These calculated values have been blurred a little, so none is exact

Q: What does approximate HSE06 give for fluorine in place of one oxygen atom in α-Al2O3 (space group R-3c)?
A: The +1/-1 ionization level above the VBM is 7.19 eV.

Task: estimate the approximate HSE06 result for the As_N-P_N complex in wurtzite GaN.
Answer: energy lowering upon pairing, As_N(+1) + P_N(0) → As_N–P_N(+1) 0.63 eV